Estimated by a model fitted to DFT

When a complex of C on the Zn site and a Na_Zn substitution in wurtzite ZnO is calculated with ML-predicted HSE06, the binding energy (positive if they attract) (C_Zn(+2) + Na_Zn(-1) → C_Zn–Na_Zn(+1)) is 1.41 eV.
We ran ML-estimated HSE06 on the Cl_As-F_As complex in zinc-blende AlAs and found that its binding energy (positive if they attract) (Cl_As(+2) + F_As(+2) → Cl_As–F_As(+4)) is -0.84 eV.
When the Sn-on-C substitution as a nearest neighbour of an extra F atom between lattice sites in C [Fd-3m] is calculated with ML-estimated HSE06, the binding energy for E_F pinned at the valence band's top is 1.04 eV.
When Al substituting for In adjacent to one Sc atom in place of a host In atom in CuAu-I ordered InGaAs2 [P-4m2] (an ordered alloy) is calculated with surrogate HSE06, the charge-neutral pair binding energy is -0.05 eV.
When a vacancy of C next to interstitial vanadium (V, which isn't a vacancy) in 3C-SiC [F-43m] is calculated with estimated HSE06 hybrid DFT, the binding energy (> 0 is attractive) for (V(C)–vanadium(i)) (q = +1) formed from V(C) (q = 0) + vanadium(i) (q = +1) is 2.91 eV.
When B on Ga's site next to interstitial Ni in ZB GaAs is calculated with surrogate HSE06, the energy released by the reaction B_Ga(0) + Ni_i(0) → B_Ga–Ni_i(0) is 0.17 eV.
When the nearest-neighbour configuration of As occupying one O site and As at a site normally held by Zr in monoclinic ZrO2 is calculated with ML-predicted HSE06, the pair binding energy at total charge -2 is 0.83 eV.
When the Mn_W-Ti_W complex in 2H-WS2 is calculated with ML-predicted HSE06, the binding energy in the neutral charge state is 0.8 eV.
When the 1NN complex of one Mg atom in place of a host Ti atom with Sn substituting for Sr in tetragonal SrTiO3 is calculated with ML-HSE06, the energy lowering upon pairing, Mg_Ti(-2) + Sn_Sr(+2) → Mg_Ti–Sn_Sr(0) is 0.31 eV.
We ran estimated HSE06 on a complex of Ge at a Hf site and K on the Si site in hafnon (HfSiO4) and found that its fixed-charge binding energy (q = 0) is 1.74 eV.
We ran surrogate HSE06 on interstitial oxygen beside silicon in place of one gallium atom in zinc-blende GaSb and found that its stabilization energy of the pair in Si_Ga(+1) + O_i(0) → Si_Ga–O_i(+1) is 0.28 eV.
We ran estimated HSE06 on a nearest-neighbor pair of substitutional Mg on the Ga sublattice and substitutional As on the Ga sublattice in monoclinic Ga2O3 and found that its fixed-charge binding energy (q = -1) is 0.1 eV.
We ran surrogate HSE06 on a complex of interstitial O and the Li_Al substitutional defect at nearest-neighbour separation in α-Al2O3 [R-3c] and found that its defect-pair binding energy for Li_Al(-2) + O_i(0) → Li_Al–O_i(-2) is 0.63 eV.
We ran ML-predicted HSE06 on P occupying one O site paired with the Sr_Hf substitutional defect at nearest-neighbour distance in monoclinic HfO2 and found that its pair binding energy (P_O(+5) + Sr_Hf(0) → P_O–Sr_Hf(+5)) is 3.61 eV.
When a vacancy of Ge next to interstitial Mn in zinc-blende SiGe (an ordered alloy) is calculated with estimated HSE06, the binding energy associated with v_Ge(-1) + Mn_i(0) → v_Ge–Mn_i(-1) is 2.97 eV.
We ran ML-estimated HSE06 on Hf substituting for W paired with a F interstitial in 2H-WSe2 [P63/mmc] and found that its binding energy, neutral complex from neutral partners is 0.53 eV.